Compound & Theory & Hole barrier from the film into the substrate [eV] \\
\hline
cubic Cu$_2$O(110) with a tetragonal WO$_3$(001) overlayer, coincidence cell 2 & ML-r2SCAN+rVV10 with HSE06 band edges & -1.7 \\